Calculated results with some random noise added

approximate HSE06 gives a complex of a C_N substitution and the N vacancy in w-AlN a charge-conserving binding energy for C_N(0) + v_N(+2) → C_N–v_N(+2) of 0.57 eV. approximate HSE06 predicts that a C_O substitution paired with Ti at a Hf site in monoclinic HfO2 has a binding energy (positive if they attract) (between neutral defects) of 1.2 eV. approximate HSE06 gives a S atom occupying a Si site paired with an O atom at an interstitial site in silicon a E_B (neutral) of 0.64 eV. approximate HSE06 predicts that Te occupying one As site immediately neighbouring the H_i defect in zinc-blende GaAs in F-43m has an energy released by the reaction Te_As(+1) + H_i(-1) → Te_As–H_i(0) of 0.86 eV. approximate HSE06 predicts that the 1NN complex of Ta at a site normally held by Hf with the Si-on-Hf substitution in HfZrO4 in Pc (an ordered alloy) has a binding energy with pair and constituents neutral of 0.27 eV. approximate HSE06 gives the Mg_Si-F_i pair in α-quartz SiO2 in P3221 (remark: Mg_Si–F_i(-3) may not be converged; Mg_Si–F_i can rearrange into a lower defect) a depth of the -2/-3 level below the CBM of 2.95 eV. approximate HSE06 gives the Na_Ca-O_F pair in fluorite CaF2 (remark: the host may rearrange around O_F(+2)) an energy gain upon Na_Ca(0) + O_F(+2) → Na_Ca–O_F(+2) of 1.59 eV. approximate r2SCAN gives diffusing Ta interstitials in charge state +5 in Sc2O3 in Ia-3 (bixbyite) (remark: r2SCAN's barrier changed by -0.33 eV from the smaller supercell to the larger, so it may not be converged in the cell's size) a diffusion barrier (in all three dimensions) of 3.28 eV. approximate HSE06 predicts that Al on Zr's site next to C on O's site in monoclinic ZrO2 in P21/c (remark: the host may rearrange around Al_Zr–C_O(+5); Al_Zr–C_O(+5) may not be converged; C_O(+6) may not be converged) has a pair binding energy at total charge +5 of 3.21 eV. approximate HSE06 predicts that a fluorine atom at an interstitial site beside fluorine at a carbon site in 4H-SiC in P63mc has a location of ε(+2/+1) above the valence band edge of 2.25 eV. approximate HSE06 gives the Sn_Ge-F_i complex in diamond-cubic Ge in Fd-3m a binding energy of the +1 complex of 0.36 eV. approximate HSE06 predicts that a complex of F replacing a S atom and substitutional Ta on the Mo sublattice in molybdenite (MoS2) in P63/mmc has a neutral complex dissociation energy of 1.84 eV. approximate HSE06 gives the N-on-O substitution adjacent to the F_O substitutional defect in β-Ga2O3 in C2/m a binding energy of the complex formed via F_O(+1) + N_O(0) → F_O–N_O(+1) of -0.2 eV. approximate HSE06 gives the N_O-Ti_In complex in bixbyite In2O3 (remark: N_O–Ti_In(+5) may not be converged) a +5/+3 level relative to the VBM of 1.24 eV. approximate HSE06 gives the B interstitial with charge +3 in rutile GeO2 a migration enthalpy (along [0 0 1]) of 1.41 eV. approximate HSE06 predicts that Ag on Cd's site next to a vacancy of Cd in zinc-blende CdTe in F-43m (remark: Ag_Cd–v_Cd can rearrange into a lower defect) has a pair binding energy (Ag_Cd(0) + v_Cd(0) → Ag_Cd–v_Cd(0)) of 0.43 eV. approximate r2SCAN gives Cr on the Zr site paired with a Zr vacancy in ZrN in Fm-3m (rock-salt) (remark: The lowest form has the vacancy as far from the guest as the definition allows, so they may repel, and be kept together only by the definition) a kinetic barrier to long-range diffusion (in all three dimensions) of 3.72 eV. approximate HSE06 gives a nearest-neighbor pair of Ti on the Mg site and B substituting for Mg in rock-salt MgO (remark: B_Mg–Ti_Mg can rearrange into a lower defect) a ε(+2/+1) − E_V of 4.57 eV. approximate HSE06 gives interstitial H next to interstitial H in rhombohedral LaAlO3 a binding energy for E_F pinned at the conduction band's bottom of -0.13 eV. approximate r2SCAN predicts that the As interstitial with charge +1 in zinc-blende ZnSe has a migration barrier (in all three dimensions) of 0.27 eV. approximate r2SCAN predicts that Zr on Mo moving with a neighbouring V_Mo in bcc Mo has an activation energy for migration (in all three dimensions) of 1.61 eV. approximate HSE06 predicts that Cl replacing an O atom next to Hf in place of one Al atom in α-Al2O3 (remark: the host may rearrange around Cl_O–Hf_Al(-3); some electrons of Cl_O–Hf_Al(-3) may be the host's own; a lower state of Cl_O–Hf_Al(-3) may be missing; the host may rearrange around Cl_O(-1); some electrons of Hf_Al(-2) may be the host's own) has a binding energy (positive if they attract) (Cl_O(-1) + Hf_Al(-2) → Cl_O–Hf_Al(-3)) of 1.94 eV. approximate HSE06 gives Si on Al's site next to a vacancy of As in zinc-blende AlAs (remark: Si_Al–v_As can rearrange into a lower defect) a (+2/0) level measured from the valence band maximum of 1.05 eV. approximate HSE06 predicts that the nearest-neighbour pair of the Si monovacancy and C substituting for Si in β-Si3N4 (remark: C_Si–v_Si can rearrange into a lower defect; v_Si can rearrange into a lower defect) has an association energy for C_Si(0) + v_Si(0) → C_Si–v_Si(0) of 2.9 eV.